# Predictions of a model fitted to DFT for materials that may not exist

Formula & Space group & Functional & Remark & Result \\
\hline
Tm$_{2}$CrC$_{3}$ & Pbam, no. 55 & ML-DFT (r2SCAN) & 4f moments left out & transport spin polarization P$_{t}$ 6 % \\
Mn$_{4}$V$_{3}$Cr$_{6}$C$_{4}$ & P4/mmm, no. 123 & ML-DFT (r2SCAN) & - & stiffness coefficient c$_{33}$ 335 GPa \\
K$_{2}$(N$_{3}$)Cl & Pna2$_{1}$, no. 33 & ML-DFT (r2SCAN) & - & predicted direct gap E$_{g}$^dir 4.7 eV \\
BeIn$_{2}$Se$_{4}$ & Fd$\bar{3}$m, no. 227 & ML-DFT (r2SCAN) & - & maximum longitudinal phonon frequency at the Gamma point 477 cm-1 \\
Pt$_{3}$Si(11$\bar{1}$) on ScRh$_{3}$(100) & - & ML-r²SCAN+rVV10 & - & work function of Pt$_{3}$Si minus that of ScRh$_{3}$ 0.6 eV \\
divanadium carbide & Pnnm, no. 58 & ML-hybrid DFT (HSE06) & - & density ρ 5.9 g cm⁻³ \\
V$_{12}$H$_{12}$CuO$_{6}$ & C222$_{1}$, no. 20 & ML-r²SCAN+rVV10 & - & stiffness coefficient c$_{66}$ 61 GPa \\
Ti$_{3}$ZrO$_{8}$ & I$\bar{4}$2m, no. 121 & ML-DFT (r2SCAN) & - & stiffness coefficient c$_{11}$ 360 GPa \\